Estimates from a network trained on simulations for materials that may not exist.

When F-43m AlP(110) on Pnna GeAsSe(001) is calculated with ML-r²SCAN+rVV10 with HSE06 band edges, the valence band step from the substrate to the film is 0.08 eV.
When Amm2 BaTiO3(100) on P-3m1 HfS2(0001) is calculated with ML-r²SCAN+rVV10 (remark: this method failed a lab check), the separation work is 0.45 J/m².
When CaFeLaSe₆Si (P-1) is calculated with ML-r²SCAN+U, the electron effective mass m* is 8.9 m0.
We ran ML-r²SCAN+rVV10 with HSE06 band edges on Rh(111) on ZrSiO4(101) (zircon structure) and found that its Schottky barrier height for electrons is 3.47 eV.
We ran ML-r²SCAN on the (001) face of Nb₃O₈Tl (P2₁/m) and found that its ionization energy is 6.59 eV.
We ran ML-r²SCAN+rVV10 on a bilayer of InSe (remark: this method failed a lab check) and found that its interfacial work of separation is 0.240 J/m².
When As7Gd8O24 (R32) is calculated with ML-r²SCAN, the estimated band gap is 1.67 eV.
We ran ML-r²SCAN on In₂IrSn₂Sr (P6₃/mmc) and found that its estimated band gap is 0.00 eV.
We ran ML-r²SCAN on Li2Sc9CoC6O8 (Pmmm) and found that its shear modulus μ is 100 GPa.
We ran ML-r²SCAN+rVV10 on CuC₁₀N₂H₆I₄Cl₂ (P-1) and found that its shear modulus μ is 6.2 GPa.
We ran ML-r²SCAN on amorphous Si45Ti30Fe25 oxide (remark: a learned potential made the glass) and found that its low-frequency dielectric constant is 9.1.
We ran ML-r²SCAN on (Ba,U)O_x-inserted amorphous SiO₂/HfO₂ (inserted cations: 50% Ba, 50% U) (remark: a learned potential made the glass; this method failed a lab check; the HfO2 is largely crystalline) and found that its threshold-voltage change (ΔV_TH) is -0.599 V.
We ran ML-HSE06 + spin-orbit coupling on the GaSb/In₀.₈₁₂₅Ga₀.₁₈₇₅As₀.₃₇₅P₀.₆₂₅ heterojunction on GaAs(110) (remark: this method failed a lab check) and found that its conduction band step from the first layer to the second layer is -0.11 eV.
When the Te_F defect in F₆NiSr (R-3m) is calculated with ML-r²SCAN with HSE06 band edges (remark: further charges may be stable), the (1+/0) level relative to the valence band maximum is 2.39 eV.
We ran ML-HSE06 + spin-orbit coupling on the AlSb/InP heterojunction on In₀.₅₆₂₅Al₀.₄₃₇₅Sb(001) (remark: this method failed a lab check) and found that its valence band step from the second layer to the first layer is 0.22 eV.
When the crystalline Zr₃TaN₄/ZrO₂ interface, with 2 interfacial O atoms per nm² is calculated with ML-r²SCAN (remark: a learned potential made the glass), the unrelaxed work of separation is 4.54 J/m².